# Properties predicted by machine learning for known or invented materials (not calculations)

Calculations on Y$_2$Si$_2$O$_7$(110)/AgInS$_2$(110) with ML-r2SCAN+rVV10 (remark: this method failed a lab check) yield an ideal work of separation (W$_{sep}$) of 0.77 J/m2.